Surrogate-model predictions

Q: What does surrogate HSE06 hybrid DFT give for O<sub>i</sub>–Sr<sub>Si</sub> in quartz (silica) (P3<sub>2</sub>21, No. 154) (remark: shallow levels aren't counted)?
A: The transition level above valence band (0/-1) is 2.73 eV.

Task: estimate the surrogate HSE06 hybrid DFT result for a vanadium interstitial defect paired with a missing carbon atom in 4H-silicon carbide (P6<sub>3</sub>mc, No. 186) (remark: shallow levels aren't counted).
Answer: transition level above valence band (+3/+2) 0.43 eV

Q: What does ML-predicted HSE06 hybrid DFT give for Si<sub>O</sub>–Mg<sub>Hf</sub> in ferroelectric orthorhombic hafnium oxide (remark: shallow levels aren't counted)?
A: The transition level above valence band (0/-2) is 3.61 eV.

Task: estimate the ML-predicted HSE06 hybrid DFT result for Te<sub>O</sub>–Ba<sub>Zr</sub> in baddeleyite (zirconia) (remark: shallow levels aren't counted).
Answer: transition level above valence band (0/-2) 2.5 eV

Task: estimate the ML-predicted HSE06 hybrid DFT result for a vanadium interstitial defect paired with zinc-site silver in wurtzite zinc oxide (P6<sub>3</sub>mc, No. 186) (remark: shallow levels aren't counted).
Answer: transition level above valence band (+1/0) 2.34 eV

Task: estimate the surrogate HSE06 hybrid DFT result for Li<sub>Al</sub>–F<sub>O</sub> in α-alumina (R-3c, No. 167) (remark: shallow levels aren't counted).
Answer: transition level above valence band (0/-1) 1.14 eV

Task: estimate the ML-estimated HSE06 hybrid DFT result for Al on In's site next to C on In's site in zinc-blende InP (F-43m) (remark: shallow levels aren't counted).
Answer: transition level above valence band (+1/-1) 1.29 eV

Task: estimate the ML-HSE06 hybrid DFT result for Li<sub>Ge</sub>–As<sub>O</sub> in α-quartz germanium dioxide (remark: shallow levels aren't counted).
Answer: transition level above valence band (-2/-3) 5.16 eV

Q: What does surrogate HSE06 hybrid DFT give for Li<sub>i</sub>–Mg<sub>B</sub> in h-boron nitride (remark: shallow levels aren't counted)?
A: The transition level above valence band (+1/0) is 0.96 eV.

Q: What does surrogate HSE06 hybrid DFT give for Mg<sub>Ge</sub>–Ga<sub>Si</sub> in zincblende SiGe (F-43m, No. 216) (an ordered alloy) (remark: shallow levels aren't counted)?
A: The transition level above valence band (0/-1) is 0.14 eV.

Q: What does ML-predicted HSE06 hybrid DFT give for v<sub>S</sub>–Zr<sub>Zn</sub> in sphalerite (zinc sulfide) (remark: shallow levels aren't counted)?
A: The transition level above valence band (0/-1) is 2.92 eV.

Q: What does ML-estimated HSE06 hybrid DFT give for Si<sub>O</sub>–Cu<sub>Y</sub> in bixbyite yttrium oxide (remark: shallow levels aren't counted)?
A: The transition level above valence band (+4/+2) is 1.97 eV.

Q: What does surrogate HSE06 hybrid DFT give for Ag on Ga's site next to Lu on Ga's site in β-Ga2O3 (C2/m) (remark: shallow levels aren't counted)?
A: The transition level above valence band (+1/0) is 0.6 eV.

Q: What does surrogate HSE06 hybrid DFT give for Mn<sub>Al</sub>–B<sub>Al</sub> in wurtzite aluminum nitride (remark: shallow levels aren't counted)?
A: The transition level above valence band (0/-1) is 2.35 eV.

Task: estimate the ML-predicted HSE06 hybrid DFT result for Y<sub>Ga</sub>–C<sub>Ga</sub> in hexagonal gallium nitride (remark: shallow levels aren't counted).
Answer: transition level above valence band (+1/0) 3.04 eV

Task: estimate the ML-predicted HSE06 hybrid DFT result for B<sub>Hf</sub>–Al<sub>Hf</sub> in monoclinic HZO (Pc, No. 7) (an ordered alloy) (remark: shallow levels aren't counted).
Answer: transition level above valence band (+1/0) 0.76 eV

Q: What does ML-estimated HSE06 hybrid DFT give for H<sub>i</sub>–Cl<sub>i</sub> in cubic carbon (Fd-3m, No. 227) (remark: shallow levels aren't counted)?
A: The transition level above valence band (+2/+1) is 0.02 eV.

Task: estimate the surrogate HSE06 hybrid DFT result for Si<sub>i</sub>–I<sub>Si</sub> in diamond cubic silicon (Fd-3m, No. 227) (remark: shallow levels aren't counted).
Answer: transition level above valence band (+1/0) 0.9 eV